Properties predicted by machine learning for real and hypothetical materials (not first-principles results)

According to ML-r²SCAN, Mg3Tl on amorphous HfSiO4 with 7 O/nm² between them (remark: a learned potential made the glass; this method failed a lab check) has an effective work function of 3.8 eV.
At the ML-r²SCAN level, CaZr on top of a-ZrO2, with 7 O/nm² at the interface (remark: a learned potential made the glass; this method failed a lab check) shows an effective work function of 3.5 eV.
According to ML-r²SCAN, HfLa on top of a-HfO2, with 2 O/nm² at the interface (remark: a learned potential made the glass; this method failed a lab check) has an effective work function of 3.3 eV.
At the ML-r²SCAN level, largely disordered Sr on top of a-Al2O3 (remark: a learned potential made the glass; this method failed a lab check) shows an effective work function of 3.2 eV.
At the ML-r²SCAN level, crystalline Rh3Ru on amorphous HfO2 with 4.5 O/nm² between them (remark: a learned potential made the glass; this method failed a lab check) shows an effective work function of 5.4 eV.
At the ML-r²SCAN level, WPd on amorphous HfSiO4 (remark: a learned potential made the glass; this method failed a lab check) shows an effective work function of 4.6 eV.
At the ML-r²SCAN level, Al3Y on amorphous HfO2 with 4.5 O/nm² between them (remark: a learned potential made the glass; this method failed a lab check) shows an effective work function of 3.5 eV.
At the ML-r²SCAN level, Y3Sn on top of a-Al2O3 (remark: a learned potential made the glass; this method failed a lab check) shows an effective work function of 3.4 eV.
At the ML-r²SCAN level, HfPt on top of a-Al2O3 (remark: a learned potential made the glass; this method failed a lab check) shows an effective work function of 3.9 eV.
At the ML-r²SCAN level, Sr3Mn on top of a-HfO2 (remark: a learned potential made the glass; this method failed a lab check) shows an effective work function of 3.2 eV.
According to ML-r²SCAN, La3Hf on top of a-HfO2 (remark: a learned potential made the glass; this method failed a lab check) has an effective work function of 3.3 eV.
At the ML-r²SCAN level, La3Ag on top of a-SiO2 (remark: a learned potential made the glass; this method failed a lab check) shows an effective work function of 3.2 eV.
At the ML-r²SCAN level, crystalline Os3Ti on top of a-ZrO2 (remark: a learned potential made the glass; this method failed a lab check) shows an effective work function of 4.3 eV.
According to ML-r²SCAN, crystalline Zr3OsN4 on amorphous ZrO2 (remark: a learned potential made the glass; this method failed a lab check) has an effective work function of 3.7 eV.
At the ML-r²SCAN level, Pb3Ga on top of a-ZrO2 (remark: a learned potential made the glass; this method failed a lab check) shows an effective work function of 4.1 eV.
At the ML-r²SCAN level, Nb3Ta on top of a-HfSiO4 (remark: a learned potential made the glass; this method failed a lab check) shows an effective work function of 4.1 eV.
At the ML-r²SCAN level, AuBe on amorphous Al2O3 with 4.5 O/nm² between them (remark: a learned potential made the glass; this method failed a lab check) shows an effective work function of 4.5 eV.
According to ML-r²SCAN, crystalline Ti3TaC4 on top of a-HfO2 (remark: a learned potential made the glass; this method failed a lab check) has an effective work function of 4.4 eV.
At the ML-r²SCAN level, Ir3Ga on top of a-SiO2 (remark: a learned potential made the glass; this method failed a lab check) shows an effective work function of 4.6 eV.
According to ML-r²SCAN, Mo3La on top of a-ZrO2, with 7 O/nm² at the interface (remark: a learned potential made the glass; this method failed a lab check) has an effective work function of 3.6 eV.
According to ML-r²SCAN, Ti3Ir on top of a-Al2O3, with 4.5 O/nm² at the interface (remark: a learned potential made the glass; this method failed a lab check) has an effective work function of 3.8 eV.
According to ML-r²SCAN, BiPt on amorphous HfSiO4 with 2 O/nm² between them (remark: a learned potential made the glass; this method failed a lab check) has an effective work function of 4.9 eV.
According to ML-r²SCAN, crystalline HfVN2 on top of a-HfSiO4 (remark: a learned potential made the glass; this method failed a lab check) has an effective work function of 3.8 eV.
At the ML-r²SCAN level, largely disordered CuNb on top of a-HfO2 (remark: a learned potential made the glass; this method failed a lab check) shows an effective work function of 3.8 eV.